Surrogate-model predictions

compound	space group	system	method	remark	result
β-gallium(III) oxide	-	vacancy-mediated P diffusion on the Ga sublattice, q = -3	ML-r²SCAN	-	migration barrier 3.07 eV
α-Al2O3	R-3c	Ga on Al's site next to Sr on Al's site	surrogate HSE	shallow levels aren't counted	(+1/0) level relative to the valence band maximum 0.8 eV
4H-silicon carbide	-	interstitial vanadium adjacent to Ti replacing Si	ML-estimated HSE	shallow levels aren't counted	(+1/0) level relative to the valence band maximum 2.07 eV
HfO2	Pca21	Li on Hf's site next to a vacancy of Hf	estimated HSE	-	pairing energy (energy cost of separating the pair) for Fermi level at the host's own trapped hole's level 1.14 eV
AlAs	F-43m	Zr migration by the interstitial mechanism, zinc-blende, charge 0	ML-HSE	-	migration barrier 1.9 eV
GaN (gallium(III) nitride)	-	(O_N–Cl_N) defect complex	estimated HSE	-	pairing energy (energy cost of separating the pair) for (Cl_N–O_N)^{+1} from Cl_N^{0} + O_N^{+1} 0.27 eV
Si (silicon)	-	vacancy-mediated Sn diffusion on the Si sublattice, q = +2	estimated r²SCAN	-	migration barrier 1.76 eV
La2O3	P-3m1	C migration by the interstitial mechanism, hexagonal, charge +2	estimated r²SCAN	-	migration barrier 1.31 eV
sinoite (disilicon dinitride oxide)	-	(W_Si–Hf_Si) defect complex	estimated HSE	shallow levels aren't counted	(−1/−2) level relative to the valence band maximum 5.86 eV
low quartz (silicon dioxide)	-	(K_i–v_O) defect complex	surrogate HSE	shallow levels aren't counted	(0/−1) level relative to the valence band maximum 6.39 eV
monoclinic zirconium dioxide	-	(Ti_Zr–Ga_O) defect complex	ML-estimated HSE	-	pairing energy (energy cost of separating the pair) for (Ga_O–Ti_Zr)^{+1} from Ga_O^{+1} + Ti_Zr^{0} 1.32 eV
AlN (aluminum nitride)	-	(Mn_i–v_N) defect complex	ML-HSE	shallow levels aren't counted	(−1/−2) level relative to the valence band maximum 5.12 eV
2H-MoS2	P63/mmc	interstitial Be next to interstitial Mo	surrogate HSE	shallow levels aren't counted	(+2/+1) level relative to the valence band maximum 0.78 eV
cubic boron arsenide	F-43m	(Na_i–Nb_B) defect complex	ML-predicted HSE	-	pairing energy (energy cost of separating the pair) for n-type limit, EF = Ec 0.51 eV
zinc-blende boron nitride	-	diffusion of interstitial Be, q = +2	estimated r²SCAN	-	migration barrier 1.19 eV
ZnO (zinc(II) oxide)	-	(F_i–Sb_Zn) defect complex	surrogate HSE	-	pairing energy (energy cost of separating the pair) for (Sb_Zn–F_i)^{+1} from Sb_Zn^{+2} + F_i^{-1} 1.2 eV